# A fitted model's guesses (not simulated directly)

With ML-r2SCAN, we obtain for a neutral O-site vacancy (V_{O}) in rhombohedral HfIn30MnO48 (space group R-3) (O-rich) a formation energy E_f of 3.72 eV.
Calculations on Rb3ScCu5RuO7 (space group Cmcm) with ML-r2SCAN yield a r2SCAN-BTE orientationally averaged lattice thermal conductivity at room temperature in the isotopically pure limit of 1.90 W/mK.
Calculations on an O self-interstitial (O_{i}) in monoclinic Ac2O6S (space group C2/c) with ML-r2SCAN with HSE06 band edges (remark: further charges may be stable) yield a (0/+) charge transition level above the VBM of 0.96 eV.
With ML-r2SCAN, we obtain for the (041) surface of V2PdPt5 (space group Pbam) a vacuum work function of 5.11 eV.
With ML-HSE06 + SOC, we obtain for In0.1875Ga0.8125As0.1875Sb0.8125/AlxGa1−xSb (x = 0.375) on GaAs(001) (remark: this method failed a lab check) a valence band offset E_v(In0.1875Ga0.8125As0.1875Sb0.8125) − E_v(Al0.375Ga0.625Sb) of 0.08 eV.
With ML-r2SCAN, we obtain for a neutral O vacancy in Ba3ZnSb2O9 (space group P-3m1) (O-rich) a formation energy E_f of 3.07 eV.
With ML-HSE06 + SOC, we obtain for In0.625Ga0.375As/In0.3125Al0.5625Ga0.125As0.4375Sb0.5625 on GaAs(110) (remark: this method failed a lab check) a valence band offset E_v(In0.625Ga0.375As) − E_v(In0.3125Al0.5625Ga0.125As0.4375Sb0.5625) of -0.37 eV.
With ML-r2SCAN+rVV10, we obtain for monoclinic C8H8Br2O2 (space group P2_1/c) an E_form of -0.21 eV per atom.
With ML-r2SCAN+rVV10, we obtain for the (20-1) surface of monoclinic SnTl2SeS2 (space group P2_1/m) a γ_surf of 0.26 J m-2.
Calculations on tetragonal Lu4Ca3C4O17 (space group I-4) with ML-r2SCAN, quasi-harmonic to first order yield a mean linear thermal expansion coefficient at room temperature from r2SCAN of 10.2 ppm/K.
With ML-r2SCAN+rVV10 with HSE06 band edges, we obtain for P63/mmc MgMoN2(0001) on Fm-3m SrS(100) a valence band offset E_v(MgMoN2) − E_v(SrS) of 3.25 eV.
With ML-r2SCAN, we obtain for a neutral Mn-site vacancy (V_{Mn}) in rhombohedral Ga4Sc2Mn (space group R-3m) (Mn-rich) a formation energy E_f of 0.78 eV.
With ML-r2SCAN+rVV10, we obtain for the (11-20) surface of hexagonal W3Mg2O8 (space group P6_3mc) an ionization energy of 5.23 eV.
With ML-r2SCAN, we obtain for tetragonal CdCaOS (space group I-42m) an electron band mass of 0.30 m_0.
With ML-r2SCAN+U, we obtain for cubic Ba2SbTaO6 (space group Fm-3m) (remark: without LO-TO splitting) a highest-frequency Γ mode without LO–TO splitting of 757 cm^-1.
Calculations on orthorhombic AlBO2 (space group Ima2) with ML-r2SCAN yield an electronic part of the relative permittivity at the r²SCAN level of 3.80.
With ML-RPBE, we obtain for the (001) surface of HfTh4TiPb2C4 (space group C2/m) a N adsorption energy (RPBE) of -1.24 eV.
With an ML model of a dielectric-dependent hybrid + SOC, we obtain for LaxBi1−xScO3 (x = 0.5)/BaTiO3 on SrTiO3(001) (remark: this method failed a lab check) a conduction band offset E_c(BaTiO3) − E_c(La0.5Bi0.5ScO3) of -1.36 eV.
With ML-r2SCAN+rVV10, we obtain for rhombohedral Y3CeNa4Se8 (space group R-3m) (T = 300 K) a lattice thermal conductivity κ_pure of isotopically pure material of 3.18 W/mK.
Calculations on an orthorhombic Rb2S3 (110)/chalcopyrite CuBS2 (101) junction with ML-r2SCAN+rVV10 with HSE06 band edges yield a valence band offset E_v(Rb2S3) − E_v(CuBS2) of -0.04 eV.
With ML-r2SCAN, we obtain for trigonal RuGe4 (space group P3_121) an electrical resistivity at 300 K of 133 μΩ cm.
With an ML model of a dielectric-dependent hybrid + SOC, we obtain for β-In0.25Ga1.75O3/β-Al1.25In0.25Ga0.5O3 on β-Al0.25Ga1.75O3(001) (remark: this method failed a lab check) a conduction band offset E_c(β-Al1.25In0.25Ga0.5O3) − E_c(β-In0.25Ga1.75O3) of 0.83 eV.
With ML-RPBE, we obtain for the (001) surface of tetragonal Pt3TbGe (space group P4mm) a RPBE adsorption energy of CO of -1.30 eV.
Calculations on amorphous Ti64Si24Sr12 oxide with ML-HSE06 (remark: a learned potential made the glass) yield a predicted gap with tail states of 4.23 eV.
Calculations on trigonal FeOBr (space group P3m1) with ML-r2SCAN yield an E_form of -1.12 eV per atom.
Calculations on tetragonal MoIr2O6 (space group I422) with ML-HSE06 yield a predicted bandgap energy of 0.90 eV.
Calculations on the (11-20) surface of rhombohedral BeZn3S4 (space group R3m) with ML-r2SCAN+rVV10 yield an ionization energy of 6.37 eV.
With ML-r2SCAN with HSE06's shift, we obtain for a-Zr29.5La6Al4.4O31.3N28.9 (remark: a learned potential made the glass; this method failed a lab check) a predicted E_g (Tauc) of 3.12 eV.
Calculations on a neutral Sr-site vacancy (V_{Sr}) in monoclinic PdNi2Sr6O12 (space group C2/m) (Sr-rich) with ML-r2SCAN yield a formation energy E_f of 8.87 eV.
With ML-r2SCAN, we obtain for fluorite-type GdH2 an electrical resistivity at 300 K of 22.8 μΩ cm.
With ML-r2SCAN, quasi-harmonic to first order, we obtain for TaIrTe4 (space group Pmn21) a mean linear thermal expansion coefficient at room temperature from r2SCAN of 11.4 ppm/K.
Calculations on the Tl (10-10)–BiOI monolayer interface with ML-r2SCAN+rVV10 yield an unrelaxed W_sep of 0.32 J m-2.